Predictions of a model fitted to DFT (not calculations).

Formula  Space group  Theory  Remark  top zone-centre optical mode [1/cm]
Y3Cr3GeSe12  P-42m, tetragonal  ML-r2SCAN  without LO-TO splitting  286